Properties predicted by machine learning for known or invented materials

Crystal  Method  Remark  n-SBH [eV]
Pm-3n Mo3Ga(110) on C2/c YNbO4(010)  ML-r²SCAN+rVV10 with HSE06 band edges  this method failed a lab check  0.72
tetragonal Ni2B(101) contact to orthorhombic SrHfO3(001)  ML-r²SCAN+rVV10 with HSE06 band edges  this method failed a lab check  2.27
P-3m1 Sb2Te(0001) on R-3m NaN3(01-12)  ML-r²SCAN+rVV10 with HSE06 band edges  this method failed a lab check  3.56
hexagonal TaB2(10-11) contact to hexagonal AlN(0001)A, fit 2  ML-r²SCAN+rVV10 with HSE06 band edges  this method failed a lab check  2.60
orthorhombic NiGe(001) contact to cubic SrO(100)  ML-r²SCAN+rVV10 with HSE06 band edges  this method failed a lab check  1.60
monoclinic Nb2Se(001) contact to GaSe(0001) (P63/mmc)  ML-r²SCAN+rVV10 with HSE06 band edges  this method failed a lab check  0.19
P-31c Ti6O(0001) on Pnma YF3(010)  ML-r²SCAN+rVV10 with HSE06 band edges  this method failed a lab check  2.98
tetragonal Hf3Te2(001) contact to cubic ZnS(110)  ML-r²SCAN+rVV10 with HSE06 band edges  this method failed a lab check  1.00
fcc Cu(111) contact to rhombohedral Bi2Se3(0001)  ML-r²SCAN+rVV10 with HSE06 band edges  this method failed a lab check  -0.87
P4/mmm CuAu(001) on Fm-3m RbF(100), fit 2  ML-r²SCAN+rVV10 with HSE06 band edges  this method failed a lab check  2.33
A15 Nb3Au(111) contact to monoclinic MgV2O6(001)  ML-r²SCAN+rVV10 with HSE06 band edges  this method failed a lab check  0.54
hexagonal Mg(10-11) contact to trigonal La2O3(01-11)  ML-r²SCAN+rVV10 with HSE06 band edges  this method failed a lab check  1.28
Pm-3m FeCo(110) on F-43m LuNiSb(100)  ML-r²SCAN+rVV10 with HSE06 band edges  this method failed a lab check  0.26
P63/mmc Be(0001) on P212121 Ag2SiO3(010)  ML-r²SCAN+rVV10 with HSE06 band edges  this method failed a lab check  0.40
fcc Cu(111) contact to tetragonal Ba2ZrO4(001)  ML-r²SCAN+rVV10 with HSE06 band edges  this method failed a lab check  1.67
monoclinic CuAl(11-2) contact to tetragonal Bi2O2Te(101)  ML-r²SCAN+rVV10 with HSE06 band edges  this method failed a lab check  -0.63
cubic CoSi(110) contact to cubic K2O(111), fit 2  ML-r²SCAN+rVV10 with HSE06 band edges  this method failed a lab check  2.61
fcc Al(110) contact to cubic NaBr(100)  ML-r²SCAN+rVV10 with HSE06 band edges  this method failed a lab check  1.92
hexagonal MoC(10-11) contact to rock-salt NaH(100)  ML-r²SCAN+rVV10 with HSE06 band edges  this method failed a lab check  1.11
Fm-3m YSb(100) on Pm-3m BaSnO3(100), fit 2  ML-r²SCAN+rVV10 with HSE06 band edges  this method failed a lab check  -0.52
orthorhombic MoP2(010) contact to orthorhombic GeAsSe(001)  ML-r²SCAN+rVV10 with HSE06 band edges  this method failed a lab check  0.90
I41/amd MoB(001) on P-3m1 La2O3(0001)  ML-r²SCAN+rVV10 with HSE06 band edges  this method failed a lab check  2.21
orthorhombic Cr3C2(101) contact to hexagonal Na3Sb(0001)  ML-r²SCAN+rVV10 with HSE06 band edges  this method failed a lab check  -0.28
tetragonal Mn3Ga(001) contact to orthorhombic Ag3PS4(110)  ML-r²SCAN+rVV10 with HSE06 band edges  this method failed a lab check  1.31
hexagonal TaB2(10-11) contact to tetragonal Pb2ZrTiO6(100) [perovskite (110)]  ML-r²SCAN+rVV10 with HSE06 band edges  this method failed a lab check  0.83
cubic Nb3Ge(110) contact to monoclinic YNbO4(010)  ML-r²SCAN+rVV10 with HSE06 band edges  this method failed a lab check  0.70
hexagonal NiSb(10-10) contact to hexagonal BP(0001)  ML-r²SCAN+rVV10 with HSE06 band edges  this method failed a lab check  1.03
fcc Pb(100) contact to TiO2(100) (P42/mnm), fit 3  ML-r²SCAN+rVV10 with HSE06 band edges  this method failed a lab check  0.46
Cmcm CrB(010) on P4mm PbTiO3(100)  ML-r²SCAN+rVV10 with HSE06 band edges  this method failed a lab check  0.58
hexagonal MoC(11-20) contact to cubic InP(110)  ML-r²SCAN+rVV10 with HSE06 band edges  this method failed a lab check  0.36
TiSi2(010) (Cmcm) contact to orthorhombic Ag2SiO3(011)  ML-r²SCAN+rVV10 with HSE06 band edges  this method failed a lab check  0.21
cubic LuRh2(100) contact to tetragonal AgInS2(101)  ML-r²SCAN+rVV10 with HSE06 band edges  this method failed a lab check  0.13